Estimates for ideal, clean interfaces

| formula | functional | remark | work of separation per unit area [J/m2] |
|---|---|---|---|
| Pt(100) (Fm-3m)/RbDyO2(10-11) (R-3m) | estimated r²SCAN+rVV10 | this method failed a lab check: work of separation | 0.76 |
| MoP(10-10) (P-6m2)/YPo(100) (Fm-3m) | estimated r²SCAN+rVV10 | - | 2.66 |
| LuMg(100) (Pm-3m)/BaI2(001) (Pnma) | estimated r²SCAN+rVV10 | this method failed a lab check: work of separation | 0.68 |
| GaAs(110) (F-43m)/SrCN2(11-20) (R-3m) | estimated r²SCAN+rVV10 | - | 0.82 |